Within ML-r²SCAN with HSE06 band edges, BeAu on top of GaP (001) (remark: this method failed a lab check) is found to have an n-type Schottky barrier of 1.35 eV.
glassy (In2O3)0.316(SnO2)0.263(WO3)0.237(ZnO)0.184 was studied in ML-r²SCAN+rVV10 (remark: a learned potential made the glass), where its Young's modulus E equals 96 GPa.
The (001) surface of Mn13Ge2 in P-1 was studied in ML-r2SCAN, where its ΔE_H* (r2SCAN) equals -0.67 eV.
orthorhombic MnBi2TeO8 in Cmmm, No. 65 was studied in ML-r²SCAN+U, where its bulk modulus B equals 148 GPa.
amorphous Zn88Bi12 oxide was studied in ML-r²SCAN+rVV10 (remark: a learned potential made the glass), where its Young's modulus E equals 76 GPa.
A Sr substitutional on In in tetragonal In2ZnGeN4 in I-42m, No. 121 was studied in an ML model of the study of a defect (r²SCAN, against HSE06's band edges) (remark: further charges may be stable), where its ΔE_f of the defect at midgap under optimal growth conditions for its formation equals 3.34 eV.
glassy (SiO2)0.802(B2O3)0.15(Li2O)0.048 was studied in ML-r²SCAN+rVV10 (remark: a learned potential made the glass), where its volumetric mass density equals 2.14 g/cm3.
Within ML-r2SCAN, a (0 3 1) slab of orthorhombic Sn4Sr3 in Immm, No. 71 is found to have a surface formation energy of 0.47 J/m2.